| formula | symmetry | system | functional | remark | result |
|---|---|---|---|---|---|
| AgNbO3/KxNa1−xTaO3 (x = 0.5) heterojunction, (001) orientation, at the in-plane lattice constant of LaSc0.25In0.75O3 | - | - | an ML model of a dielectric-dependent hybrid + SOC | this method failed a lab check | Ec(K0.5Na0.5TaO3) - Ec(AgNbO3) 0.70 eV |
| triclinic Sr22H18CdN8O8 | P-1 | - | ML-r2SCAN+rVV10 | - | electron band mass 1.83 mₑ |
| orthorhombic Bi4Se3S3 | Pmc2_1 | - | ML-r2SCAN and r2SCAN+rVV10 | - | ε(0) 70 |
| tetragonal Rb8TeSe3O12 | I4/mmm | - | ML-r²SCAN | - | electron band mass 0.75 mₑ |
| monoclinic Ni14VSi (20-1) surface | C2/m | - | ML-r²SCAN | - | E_surf 2.34 J/m2 |
| SrCaSn2Rh2 | C2/m | - | ML-r²SCAN | - | estimated bandgap 0.00 eV |
| tetragonal V3Nb7Zr7N9 | P4/nmm | neutral Va_Nb defect, under niobium-rich conditions | ML-r²SCAN | - | formation energy 2.19 eV |
| orthorhombic Co5La2B4 | Fmmm | - | ML-r²SCAN | - | estimated bandgap 0.00 eV |
| orthorhombic Cd3V3Hf3O14 | Cmcm | - | ML-r2SCAN+U+rVV10 | - | B0 188 GPa |
| triclinic V2Bi4O11 | P-1 | N_O defect | ML-HSE | further charges may be stable | trap level Et − Ev (+/0) 0.90 eV |
| monoclinic In3Cu2Te4 | C2/m | - | ML-HSE | - | estimated bandgap 0.00 eV |
| trigonal H6Si4O5 | P321 | - | ML-r²SCAN | - | hole effective mass 5.6 mₑ |
| Hg0.1875Cd0.8125Se0.125Te0.875/Hg0.375Cd0.625S0.25Te0.75 heterojunction, (001) orientation, at the in-plane lattice constant of CdTe | - | - | ML-HSE06 + SOC | this method failed a lab check | Ev(Hg0.1875Cd0.8125Se0.125Te0.875) - Ev(Hg0.375Cd0.625S0.25Te0.75) -0.05 eV |
| non-crystalline Al–Sb–Te–Se (29 at.% Al, 34 at.% Sb, 23 at.% Te and 14 at.% Se) | - | - | ML-r2SCAN+rVV10 | a learned potential made the glass | E_form -0.32 eV per atom |
| bilayer Sb2TeS2 | - | - | ML-r2SCAN+rVV10 | this method failed a lab check | work of separation W_sep 0.298 J/m2 |
| a-SiO2/(Mo,Ra)Ox/a-HfO2 (interlayer with Mo:Ra = 50:50 and 3.6×10¹⁴ cations cm⁻²) | - | - | ML-r²SCAN | a learned potential made the glass; this method failed a lab check; the HfO2 is largely crystalline | threshold voltage shift -0.851 V |
| amorphous Zr0.9Ni0.1O1.9 on Ge | - | - | ML-r2SCAN with hybrid band edges | a learned potential made the glass; this method failed a lab check | CBO (Zr0.9Ni0.1O1.9 relative to Ge) 2.09 eV |
| monoclinic CdAg2SiTeSe3 | Cm | N_Se defect | ML-r2SCAN+rVV10 with HSE06 band edges | further charges may be stable | trap level Et − Ev (0/-) 0.08 eV |
| Sn2Sb2Te4S | P-3m1 | - | ML-r²SCAN | - | B0 27.6 GPa |
| HfZr2Pd | P4/mmm | (112) surface | ML-r²SCAN | - | electron work function 3.65 eV |
| non-crystalline HfAlON (34.8 at.% Hf, 4.3 at.% Al, 30.4 at.% O and 30.4 at.% N) | - | - | ML-r2SCAN+rVV10 | a learned potential made the glass | mass per unit volume 9.56 g cm⁻³ |
| cubic V3Ge (111) on cubic CuI (110), coincidence cell 2 | - | - | ML-r2SCAN+rVV10 with HSE06 band edges | this method failed a lab check | Schottky barrier Φn 1.37 eV |
| ZrPd4Au4 | F-43m | - | ML-r²SCAN | - | B0 167 GPa |
| triclinic Mn2Ca2O7 (1-20) surface | P-1 | from the bulk band edges | ML-HSE | - | ionization potential 7.45 eV |